crystal  space group  system  functional  remark  result
Cd$_{2}$HgNa$_{2}$Te$_{4}$(310) surface  C2/c, monoclinic  -  ML-r2SCAN  -  surface energy 0.21 J/m²
Ir$_{5}$O$_{2}$TaTh$_{2}$  I4/mmm, tetragonal  -  ML-HSE06  -  predicted band gap 0.00 eV
LiBC4O4  P-43m  -  ML-r2SCAN  -  mean electron mass 3.7 electron masses
La$_{3}$Sr$_{2}$  I4$_{1}$/amd, tetragonal  -  ML-r2SCAN  -  plasma frequency 1.80 eV
Ta2V4Mo4W3C3  C222  (131) surface  ML-r2SCAN  -  work function 4.13 eV
MgP$_{2}$Sn  I$\bar{4}$2d, tetragonal  migration of the magnesium interstitial, ion charge: 2, path: the easiest  ML-HSE06 on a learned potential's paths  -  migration barrier 0.82 eV
KNdW$_{2}$O$_{8}$ (potassium neodymium double tungstate)  I$\bar{4}$, tetragonal  -  an ML model of an optimally tuned hybrid  4f levels left out  predicted band gap 6.67 eV
AsCsNa$_{2}$O$_{4}$  I$\bar{4}$2m, tetragonal  -  ML-r2SCAN  -  electronic permittivity by r2SCAN 2.60
ZnO  P63mc  Ni on Zn's site  ML-HSE06  further charges may be stable  transition level above valence band (+1/0) 0.73 eV
β-Al$_{0.25}$In$_{0.5}$Ga$_{1.25}$O$_{3}$/β-Al$_{1.25}$In$_{0.5}$Ga$_{0.25}$O$_{3}$ heterojunction, strained to β-AlIn$_{0.25}$Ga$_{0.75}$O$_{3}$ (001)  -  -  an ML model of a dielectric-dependent hybrid with spin–orbit coupling  this method failed a lab check  hole barrier from the first layer into the second 0.31 eV
Ge$_{3}$LaN$_{7}$Sb$_{2}$Sr$_{6}$  P6$_{3}$/mmc, hexagonal  -  ML-r²SCAN+rVV10  -  shear modulus 42.5 GPa
Sb3Te2O  P-3m1  -  ML-rev-vdW-DF2  -  energy of formation -0.33 eV per atom
La15MgCr2Ru4Pt2  I4/mcm  -  ML-r2SCAN  -  energy of formation -0.30 eV per atom
Hf$_{4}$Pt$_{3}$Sb  Cmmm, orthorhombic  -  ML-r2SCAN  -  bulk modulus 156 GPa
BiKNiO$_{6}$Te(010) surface  Pc, monoclinic  -  ML-r2SCAN  -  ionization potential 5.89 eV
amorphous HfO$_{2}$–crystalline IrC interface, with 2 interfacial O atoms per nm²  -  -  ML-r2SCAN  a learned potential made the glass  unrelaxed work of separation 2.67 J/m²